Estimates from a network trained on simulations for possibly hypothetical materials:

Compound, Space group, Theory, Debye characteristic temperature [K]
TaNb4Rh4, I4/m, ML-DFT (r2SCAN), 354
La3Mg2Zr8C10N2, "C222, No. 21", ML-DFT (r2SCAN), 577
Ge2H3CrO5, "I-42d, No. 122", ML-r2SCAN+rVV10, 353
Mg4RhPdGe2, "P-6m2, No. 187", ML-DFT (r2SCAN), 410
Ti13Sn8N7, "R-3m, No. 166", ML-DFT (r2SCAN), 423
Ga2GeS, I-42d, ML-DFT (r2SCAN), 341
SmGaGe, "I41md, No. 109", ML-DFT (r2SCAN), 297
CrSnSe2, "R-3m, No. 166", ML-DFT (r2SCAN), 222
La6C2NGa3, "C2/m, No. 12", ML-DFT (r2SCAN), 245
Sr2Pd2Ge3, Cmcm, ML-DFT (r2SCAN), 291
GaGeAs4IrPd, "Pm, No. 6", ML-r2SCAN+rVV10, 330
Ta2FeZn3, "P63/mmc, No. 194", ML-DFT (r2SCAN), 378
Ca6Ga2Sn9Au4, "Pmm2, No. 25", ML-DFT (r2SCAN), 209
ordered PdIn0.75Al0.25, "P4/mmm, No. 123", ML-DFT (r2SCAN), 270
BaScPd2Hg, Fmm2, ML-DFT (r2SCAN), 172
Y2Ag2Te3As3, "P21/m, No. 11", ML-DFT (r2SCAN), 221
NRh2Zn, P4/mmm, ML-DFT (r2SCAN), 421
Y3Mg2AgIr2In, "Pmc21, No. 26", ML-DFT (r2SCAN), 235
Na2H6C3Se3O6, "P1, No. 1", ML-r2SCAN+rVV10, 257
SrB12, "Fm-3m, No. 225", ML-DFT (r2SCAN), 1036
Ca3YTi3GeTe12, Pm, ML-r2SCAN+U, 190
CaAl3V8In3Sn2, "Cmmm, No. 65", ML-DFT (r2SCAN), 377
ZnSc6S4, "I23, No. 197", ML-DFT (r2SCAN), 448
Pa2FeNi2Cu2, Cmce, ML-DFT (r2SCAN), 264
LaAgTeS, R-3m, ML-r2SCAN+rVV10, 190
Ti4Sn, Imma, ML-DFT (r2SCAN), 376
La8Zn2Ga, "C2/m, No. 12", ML-DFT (r2SCAN), 152
Ti2MoTc2Co, "F-43m, No. 216", ML-DFT (r2SCAN), 435
Ba2LaHo6Pd9, "I4/mmm, No. 139", ML-DFT (r2SCAN), 191
Zr4CoCu2Al, R-3m, ML-DFT (r2SCAN), 318
PrTa3S9, "Pnma, No. 62", ML-DFT (r2SCAN), 273
Y2Ru, "P4/mmm, No. 123", ML-DFT (r2SCAN), 264